Surrogate-model predictions

## wurtzite AlN, nearest-neighbour pair of Ge at a site normally held by Al and the As_N substitutional defect
ML-HSE06 results
remark: shallow levels aren't counted
depth of the +2/+1 level below the CBM: 5.05 eV

## α-Al2O3 (R-3c), V_Al-Cu_i complex
estimated HSE06 results
binding energy (positive if they attract) (v_Al(-1) + Cu_i(+2) → v_Al–Cu_i(+1)): 3.64 eV

## zinc-blende InP, Cd_In-Fe_i complex
ML-estimated HSE06 results
pair binding energy (Cd_In(-1) + Fe_i(+2) → Cd_In–Fe_i(+1)): 0.89 eV

## wurtzite GaN, Y on Ga's site next to interstitial N
surrogate HSE06 results
remark: shallow levels aren't counted
distance of the +3/+2 level below the conduction band: 3.11 eV

## β-Si3N4, substitutional Ca on the Si sublattice next to substitutional Ga on the Si sublattice
surrogate HSE06 results
remark: shallow levels aren't counted
transition level below conduction band (-1/-2): 3.93 eV

## GeO2 (P42/mnm), interstitial N diffusion, rutile, charge +2
ML-r2SCAN results
hopping barrier for long-range diffusion: 1.26 eV

## silicon, nearest-neighbour configuration of one Pt atom in place of a host Si atom and the Pd-on-Si substitution
ML-HSE06 results
pair binding energy (Pd_Si(0) + Pt_Si(+1) → Pd_Si–Pt_Si(+1)): 1.1 eV

## Sc2O3, F interstitial, q = +1, bixbyite
surrogate r2SCAN results
migration barrier: 2.21 eV

## 4H-SiC (P63mc), Te replacing a C atom next to a C_i interstitial
surrogate HSE06 results
defect-pair binding energy for Te_C(+2) + C_i(+1) → Te_C–C_i(+3): -0.95 eV

## α-SnO (P4/nmm), C on the O sublattice paired with F at an interstitial site at nearest-neighbour distance
ML-HSE06 results
equilibrium binding energy at mid-gap: 1.08 eV

## HfZrO4 (Pc), first-neighbour pair formed by the Y-on-Hf substitution and the Sc-on-Zr substitution, an ordered alloy
surrogate HSE06 results
remark: shallow levels aren't counted
energy of the +1/0 transition above the valence band top: 0.55 eV

## m-ZrO2, As_O substitutional defect paired with N substituting for O at nearest-neighbour distance
ML-predicted HSE06 results
remark: shallow levels aren't counted
ε(+1/0) referenced to the valence band edge: 2.77 eV